ML-r2SCAN+rVV10 gives Ba₃Ca₃As₄P₂ (space group P-62m, hexagonal) a predicted energy gap of 0.4 eV.
ML-r²SCAN gives a neutral missing O atom (Va(O)) in Li₄SrLa₃V₆O₁₈ (space group P4/mmm, tetragonal) (oxygen chemical potential at its upper limit) a formation energy E_f of 4.9 eV.